ML estimates for real and hypothetical materials (not first-principles results)

1. trigonal Nb3Se4S2 in P3m1: ML-r2SCAN+rVV10 F_vib including zero-point energy at 50 K 36 meV per atom
2. trigonal FeLiRb2Cl6 in P-3m1: ML-r2SCAN+U+rVV10 F_vib including zero-point energy at 50 K 27 meV per atom
3. trigonal BaP2O6 (barium metaphosphate) in P-31m: ML-r²SCAN F_vib including zero-point energy at 50 K 94 meV per atom
4. tetragonal LiSiBO4 in I-4: ML-r²SCAN F_vib including zero-point energy at 50 K 109 meV per atom
5. monoclinic FeCoSe3 in P21/m: ML-r2SCAN+rVV10 F_vib including zero-point energy at 50 K 32 meV per atom
6. Sc12Fe3Cu3Te12Se8S4 in P1: ML-r²SCAN F_vib including zero-point energy at 50 K 28 meV per atom
7. CaTaF7 in P21/m: ML-r²SCAN F_vib including zero-point energy at 50 K 55 meV per atom
8. monoclinic SnHfCa2N4 in P2/m: ML-r²SCAN F_vib including zero-point energy at 50 K 61 meV per atom
9. monoclinic Ni2Cs3F7 in P21/c: ML-r2SCAN+U F_vib including zero-point energy at 50 K 37 meV per atom
10. rhombohedral RuFeThO6 in R-3: ML-r2SCAN+U F_vib including zero-point energy at 50 K 64 meV per atom
11. trigonal VAl3Sr3Si2O14 in P321: ML-r²SCAN F_vib including zero-point energy at 50 K 82 meV per atom
12. ZrTiVO6 in P2/c: ML-r²SCAN F_vib including zero-point energy at 50 K 73 meV per atom
13. trigonal ScBaLiF6 in P-31c: ML-r²SCAN F_vib including zero-point energy at 50 K 47 meV per atom
14. cubic Li4Ca3As3O12Cl in P-43n: ML-r²SCAN F_vib including zero-point energy at 50 K 71 meV per atom
15. triclinic Ga4Sc2Sr3O12 in P-1: ML-r²SCAN F_vib including zero-point energy at 50 K 63 meV per atom
16. Ag3RhF6 in Fmmm: ML-r²SCAN F_vib including zero-point energy at 50 K 40 meV per atom
17. tetragonal Cu4Ga3Ba15B2 in I4: ML-r²SCAN F_vib including zero-point energy at 50 K 15 meV per atom
18. LuHfPt2SnBi in P-4m2: ML-r²SCAN F_vib including zero-point energy at 50 K 21 meV per atom
19. orthorhombic SnSc4SiN in Cmcm: ML-r²SCAN F_vib including zero-point energy at 50 K 43 meV per atom
20. monoclinic GaSbO4 (gallium antimonate) in P2/c: ML-r²SCAN F_vib including zero-point energy at 50 K 75 meV per atom
21. trigonal NaTeIrO6 in P-31c: ML-r²SCAN F_vib including zero-point energy at 50 K 69 meV per atom
22. rhombohedral FeCdBi2O6 in R3: ML-r2SCAN+U F_vib including zero-point energy at 50 K 49 meV per atom
23. rhombohedral ScZn2AsO6 in R3: ML-r2SCAN+U F_vib including zero-point energy at 50 K 69 meV per atom
24. BaIn2GeS4 in I222: ML-r2SCAN+rVV10 F_vib including zero-point energy at 50 K 29 meV per atom